Rough figures, taken from calculations and perturbed at random.

When O on C's site next to P on C's site in 4H-SiC (P63mc) is treated with approximate hybrid DFT (HSE06), the metastable E_CBM - E(2+/+) is 2.18 eV.
The short answer is that the approximate DFT (r2SCAN) 3D migration barrier for Re migration by the vacancy mechanism in ZrN (Fm-3m, rock-salt, on Zr's site, paired with a vacancy of Zr) (remark: The lowest form has the vacancy as far from the guest as the definition allows, so they may repel, and be kept together only by the definition) is about 3.84 eV.
With approximate r²SCAN+rVV10 with HSE06 band edges, the conduction band offset of ZrO2 with respect to ScNbO4 for ZrO2 (11-1) (P21/c) on top of ScNbO4 (11-1) (P2/c) is 0.3 eV.
This section concerns migration of the Mn interstitial in rhombohedral LiO3Ta (R3c, rhombohedral, q=+3, unpaired electrons: 4), whose migration barrier in the (0 0 1) plane in approximate DFT (r2SCAN) is about 2.08 eV.
What does approximate hybrid DFT (HSE06) give for the E(4+/2+) - E_VBM of C on O's site next to Ge on Zr's site in monoclinic ZrO2 (P21/c)? 2.52 eV.
The approximate DFT (r2SCAN) number for the barrier to migration in the [0 0 1] direction of migration of the H interstitial in hexagonal AlN (P63mc, wurtzite, q=-1) is 1.92 eV.
When a pair made of a substitutional C impurity at the N site and a substitutional Cd impurity at the Ga site (CN–CdGa) in wurtzite GaN (remark: C_N–Cd_Ga(+4) may not be converged) is treated with approximate hybrid DFT (HSE06), the E_CBM - E(4+/2+) is 2.76 eV.
Approximate DFT (r2SCAN) predicts the energy of segregation to the interface from within AlN for Sc substituting for Al or Ga at the AlN/GaN(0001) interface (0.71 x 10^14 cm^-2) to be 0.1 eV.
[approximate DFT (r2SCAN)] The energy of segregation to the interface from within Si0.5Ge0.5 for interstitial H at the Si0.5Ge0.5/Ge(001) interface (1.55 x 10^14 cm^-2) (remark: the alloy is an ordered stand-in) is about -0.03 eV.
Entry for Sb for Si in plane 1 (site 1, with 1 Ni and 3 Si as neighbours) at a contact of amorphous Ni0.50Si0.50 on Si, sample 4: approximate r²SCAN (VASP, relaxed) change in electron barrier height (ΔΦB,n) = -0.25 eV.
In the case of ML Bi2Te3 in contact with NiTe2, the unrelaxed W_sep from approximate r²SCAN+rVV10 is about 0.2 J/m^2.
What does approximate DFT (r2SCAN) give for the binding energy (N_O′ + Si_Hf′ → (N_O–Si_Hf)′′, energy released on pairing) of a pair made of a substitutional N impurity at the O site and a Si antisite on the Hf site (NO–SiHf) in hafnon (HfO4Si)? 0.57 eV.
As for a pair made of a substitutional Ge impurity at the Ga site and a substitutional S impurity at the O site (GeGa–SO) in beta-Ga2O3, the metastable E_CBM - E(2+/+) with approximate hybrid DFT (HSE06) comes out at about 4.25 eV.
When the gallium impurity occupying silicon site 3 in plane 2, surrounded by 4 Si, at an amorphous Zr0.50Si0.50 contact on silicon (sample 1) is treated with approximate r²SCAN (VASP, relaxed), the change in electron barrier height (ΔΦB,n) is 0.14 eV.
Note on a pair made of a substitutional F impurity at the O site and a substitutional Si impurity at the Y site (FO–SiY) in bixbyite O3Y2: metastable E(2+/+) - E_VBM with approximate hybrid DFT (HSE06) is 4.3 eV.
